Machine-learning estimates, not calculations

{"formula": "cubic ScS(100) with an inverse perovskite Ti3AlN(100) overlayer", "xc": "surrogate r2SCAN+rVV10", "ideal work of separation [J m⁻²]": 1.5}
{"formula": "antifluorite Na2Te(111) with a cubic SrO(100) overlayer", "xc": "surrogate r2SCAN+rVV10", "ideal work of separation [J m⁻²]": 0.5}
{"formula": "trigonal CdAs2O6(10-12) with a rhombohedral Fe2O3(10-11) overlayer", "xc": "surrogate r2SCAN+rVV10", "ideal work of separation [J m⁻²]": 0.8}
{"formula": "P63/mmc Zr(10-11) on P-3m1 MgBe2N2(0001)", "xc": "surrogate r2SCAN+rVV10", "remark": "this method failed a lab check: work of separation", "ideal work of separation [J m⁻²]": 1.4}
{"formula": "film of Ca(111) on IrO2(110) (rutile structure)", "xc": "surrogate r2SCAN+rVV10", "remark": "this method has passed no lab check, and failed one on pairs that react", "ideal work of separation [J m⁻²]": 4.5}
{"formula": "rhombohedral NaInS2(10-14) with a tetragonal WSi2(110) overlayer", "xc": "surrogate r2SCAN+rVV10", "remark": "this method failed a lab check: work of separation", "ideal work of separation [J m⁻²]": 1}
{"formula": "cubic SrSe(100) with an orthorhombic GeAsSe(001) overlayer", "xc": "surrogate r2SCAN+rVV10", "ideal work of separation [J m⁻²]": 0.3}
{"formula": "tetragonal ScVO4(100) with a tetragonal Ta4N5(100) overlayer", "xc": "surrogate r2SCAN+rVV10", "remark": "this method failed a lab check: work of separation", "ideal work of separation [J m⁻²]": 2.1}